Estimates, from a fitted model

compound | ML-estimated thermal expansion coefficient [10⁻⁶/K]
Nd3NiPO8 is 10
ZrCuSn is 12
CuZr2Se4 (space group Fd-3m) is 10
In0.94Sc0.06N is 4.6
BaMnAs3 is 15
MnCdNb0.636Cl0.204 is 16
KLa(MoS4)2 is 18
MgB2F8 is 23